Surrogate-model predictions

Compound  Functional  Remark  Work of separation [J/m²]
CaS (100) [Fm-3m] on top of NaErS2 (0001) [R-3m]  ML-predicted r2SCAN+rVV10  -  0.34
NbN (10-10) [P-6m2] on top of Ir3Ge7 (100) [Im-3m]  ML-predicted r2SCAN+rVV10  -  2
MoO2 (10-1) [P21/c] on top of Hf2Ge (112) [I4/mcm]  ML-predicted r2SCAN+rVV10  -  3.23
Pt6Si5 (001) [P21/m] on top of W (100) [Im-3m]  ML-predicted r2SCAN+rVV10  -  5
Mo5Si3 (100) [I4/mcm] on top of Ca2Si (001) [Pnma]  ML-predicted r2SCAN+rVV10  this method failed a lab check: work of separation  2.12
ZrH2 (112) [I4/mmm] on top of Sr2Nb2O7 (010) [Cmc21]  ML-predicted r2SCAN+rVV10  this method failed a lab check: work of separation  1.54
AuZn (100) [Pm-3m] on top of Ti2GaC (0001) [P63/mmc]  ML-predicted r2SCAN+rVV10  -  3.68
DyH2 (111) [Fm-3m] on top of Ta2GaC (0001) [P63/mmc]  ML-predicted r2SCAN+rVV10  -  2.7
LaGa2 (10-12) [P6/mmm] on top of PbTiO3 (100) [Pm-3m]  ML-predicted r2SCAN+rVV10  this method failed a lab check: work of separation  2.08
Co (110) [Fm-3m] on top of SrZrN2 (10-14) [R-3m]  ML-predicted r2SCAN+rVV10  this method failed a lab check: work of separation  2.44
Cr3C (011) [Pnma] on top of K3OI (100) [Pm-3m]  ML-predicted r2SCAN+rVV10  this method failed a lab check: work of separation  2.01
Cu (001)/InTaO4 (−111) (wolframite structure) interface  ML-predicted r2SCAN+rVV10  this method failed a lab check: a work of adhesion's change between two substrates  1.24
Os (0001) [P63/mmc] on top of BaSnO3 (110) [Pm-3m]  ML-predicted r2SCAN+rVV10  this method failed a lab check: work of separation  2.12
NiTe2 (0001) [P-3m1] on top of MgBe2N2 (0001) [P-3m1]  ML-predicted r2SCAN+rVV10  this method failed a lab check: work of separation  0.38
BaMoO4 (112) [I41/a] on top of Ge4As2Te7 (0001) [R-3m]  ML-predicted r2SCAN+rVV10  -  0.41
BaGeF6 (10-10) [R-3m] on top of SnTe (100) [Fm-3m]  ML-predicted r2SCAN+rVV10  -  0.2